Estimated by a model fitted to DFT

Calculations on the -2 state of Ti-site Mo with an adjacent Ti vacancy in rutile TiO2 with ML-r2SCAN yield an energy barrier for diffusion (excluding formation) of 2.27 eV.

Calculations on Sr replacing a Zn atom beside Nb replacing an In atom in crystalline InGaZnO4, with Ga and Zn ordered in rows with estimated HSE06 yield a charge-conserving binding energy for Nb_In(+2) + Sr_Zn(0) → Nb_In–Sr_Zn(+2) of 0.15 eV.

With ML-HSE06, we obtain for P on the Hf sublattice adjacent to the As-on-Hf substitution in HfZrO4 [Pc] (an ordered alloy) a binding energy (positive if they attract) (As_Hf(-1) + P_Hf(-1) → As_Hf–P_Hf(-2)) of 0.59 eV.

With estimated r2SCAN, we obtain for Br(Te) diffusing via V(Te), q = +1 in ZnTe [F-43m] (zinc-blende) a migration energy of 1.92 eV.

Calculations on one Ge atom in place of a host Si atom with a single Cu interstitial as its nearest neighbour in 3C-SiC with ML-predicted HSE06 yield a binding energy (positive if they attract) (between neutral defects) of 0.08 eV.

Calculations on the As_In-Be_i pair in bixbyite In2O3 with ML-predicted HSE06 yield a binding energy of the pair in charge state +2 of 0.86 eV.

With estimated HSE06, we obtain for the C_O-Cu_Hf pair in monoclinic HfO2 a binding energy, neutral complex from neutral partners of 7.08 eV.

With ML-predicted r2SCAN, we obtain for Li migration by the vacancy mechanism in Ta [Im-3m] (bcc, on Ta's site, paired with a vacancy of Ta) a hopping barrier for long-range diffusion of 0.83 eV.

Calculations on the Mg_C-Pd_C pair in cubic diamond (C) with surrogate HSE06 yield a binding energy (positive if they attract) (Fermi level at mid-gap) of 5.92 eV.

Calculations on the 1NN complex of Ti at a site normally held by Ga with substitutional Na on the Ga site in In0.5Ga0.5As, with In and Ga in alternate (001) planes (the real alloy is mostly random) with surrogate HSE06 yield a binding energy of the -1 complex of 0.61 eV.

Calculations on Nb occupying one Al site as a nearest neighbour of a single Fe atom replacing Al in θ-Al2O3 [C2/m] with ML-estimated HSE06 yield a binding energy (positive if they attract) (Fe_Al(-1) + Nb_Al(0) → Fe_Al–Nb_Al(-1)) of 0.41 eV.

Calculations on C on Al's site next to a vacancy of La in rhombohedral perovskite LaAlO3 with estimated HSE06 yield a binding energy for C_Al(+1) + v_La(-3) → C_Al–v_La(-2) of 1.06 eV.

With ML-HSE06, we obtain for Be on Ga's site next to interstitial Cl in wurtzite GaN [P63mc] (remark: shallow levels aren't counted) a location of ε(0/-1) above the valence band edge of 3.03 eV.

Calculations on Ar in interstitial configuration in charge state 0 in Y2O3 [Ia-3] (bixbyite) with ML-estimated r2SCAN yield a migration energy of 1.36 eV.

With ML-HSE06, we obtain for Li on Zr's site next to Sc on Zr's site in monoclinic ZrO2 a binding energy of the -2 complex of 0.16 eV.

With ML-predicted HSE06, we obtain for a complex of boron replacing a silicon atom and beryllium on the silicon site in quartz (SiO2) [P3221] a binding energy (positive if they attract) (between neutral defects) of 1.76 eV.

Calculations on a complex of substitutional Cu on the Ga sublattice and a missing Ga atom in monoclinic Ga2O3 with ML-estimated HSE06 (remark: shallow levels aren't counted) yield a transition level above valence band (-3/-4) of 2.77 eV.

Calculations on interstitially diffusing In carrying total charge +1 in ZrSiO4 [I41/amd] (zircon-type) with ML-r2SCAN yield a hopping barrier for long-range diffusion of 0.19 eV.

With estimated r2SCAN, we obtain for Y(i) with charge +3 in AlN [P63mc] (wurtzite) an activation energy for migration of 1.61 eV.

Calculations on a complex of the Fe interstitial and H at an interstitial site at nearest-neighbour separation in orthorhombic Si2N2O with ML-HSE06 yield a binding energy of the neutral pair of 2.21 eV.

With ML-predicted r2SCAN, we obtain for Br_O with a neighbouring V_O [+3] in Sc2O3 [Ia-3] (bixbyite) an activation energy for migration of 1.91 eV.

With ML-estimated HSE06, we obtain for the Cl-on-As substitution adjacent to the Li-on-Al substitution in zinc-blende AlAs an equilibrium binding energy at the conduction band's bottom of 1.06 eV.

With ML-HSE06, we obtain for the Ag_Si-B_Si pair in diamond cubic Si [Fd-3m] (remark: shallow levels aren't counted) a thermodynamic 0/-1 level above the valence band of 0.54 eV.

With ML-predicted HSE06, we obtain for interstitially diffusing Fe in the 0 charge state in GaAs [F-43m] (zinc-blende) a migration barrier of 0.53 eV.

With ML-estimated HSE06, we obtain for the P_O-V_Zn pair in wurtzite ZnO [P63mc] a neutral-state association energy of 3.52 eV.

With estimated HSE06, we obtain for Hf hopping via vacancies in Ge [Fd-3m] (diamond-cubic, on Ge's site, paired with a vacancy of Ge, charge 0) an energy barrier for diffusion (excluding formation) of 1.89 eV.

With ML-predicted HSE06, we obtain for Nb in place of one Ge atom beside In substituting for Ge in rutile GeO2 a neutral-state association energy of 3.98 eV.

With ML-HSE06, we obtain for Mn at a site normally held by Mg next to the Ti-on-Mg substitution in rock-salt MgO a binding energy of the neutral pair of 0.3 eV.

Calculations on a vacant phosphorus site beside carbon replacing an indium atom in zinc-blende InP [F-43m] with ML-predicted HSE06 (remark: shallow levels aren't counted) yield a transition level above valence band (+1/0) of 0.91 eV.

With estimated HSE06, we obtain for interstitial Pd in the 0 charge state in cubic BN a migration energy of 1.02 eV.

Calculations on Mo_i, q = +6 in SnO2 [P42/mnm] (rutile) with estimated r2SCAN yield a kinetic barrier to long-range diffusion of 1.29 eV.

Calculations on Zr hopping via vacancies in GaSb [F-43m] (zinc-blende, on Ga's site, paired with a vacancy of Ga, charge +1) with ML-predicted r2SCAN yield a migration barrier of 1.96 eV.